| Compound | Functional | Remark | Ideal work of separation (W<sub>sep</sub>) [J m⁻²] |
|---|---|---|---|
| Mg (0001)/Pt<sub>2</sub>Si (101) (ThH2 structure) | ML-r2SCAN+rVV10 | this method failed a lab check | 2.5 |
| Al(001) on Ca-ended CaTiO3(010) (orthorhombic perovskite structure) | ML-r2SCAN+rVV10 | this method failed a lab check | 1.1 |
| Ag (111)/MoSi-ended Mo<sub>5</sub>Si<sub>3</sub> (110) (W5Si3 structure) | ML-r2SCAN+rVV10 | this method failed a lab check | 2.6 |
| Ga (010)/LiAlO<sub>2</sub> (100) (γ-LiAlO2 structure) | ML-r2SCAN+rVV10 | this method failed a lab check | 0.3 |
| Hf (0001)/Al-ended AlB<sub>2</sub> (10−14) (aluminium diboride structure) | ML-r2SCAN+rVV10 | this method failed a lab check | 3.9 |
| Cu<sub>3</sub>Au (111)/ThO<sub>2</sub> (110) (fluorite structure) | ML-r2SCAN+rVV10 | this method failed a lab check | 0.9 |
| Tl (0001)/HfSi (111) (FeB structure) | ML-r2SCAN+rVV10 | this method failed a lab check | 1.3 |
| CuAu(101) on LaOBr(001) (matlockite structure) | ML-r2SCAN+rVV10 | this method failed a lab check | 0.4 |